Estimated by a model fitted to DFT

Pm-3m VRh3(110) on P4/nmm LaCuOSe(101)
functional: estimated r²SCAN+rVV10
remark: this method failed a lab check: work of separation
work of separation: 2.1 J/m²

film of Os (0001) on Ta2B (101)
functional: estimated r²SCAN+rVV10
remark: this method has passed no lab check, and failed one on pairs that react
work of separation: 5.3 J/m²